{"compound": "Sr₂Ru₅P₄", "space_group": "Fmmm", "method": "ML-DFT (r2SCAN)", "width of the hyperbolic region [eV]": 0.000}